Surrogate-model predictions

Task: estimate the ML-predicted r2SCAN+rVV10 result for cubic KZnF3(100)/tetragonal PdS(001).
Answer: work of separation 0.7 J/m²

Task: estimate the ML-predicted r2SCAN+rVV10 result for La(001) deposited on B-ended NbB2(0001) (remark: this method has passed no lab check, and failed one on pairs that react).
Answer: work of separation 3.96 J/m²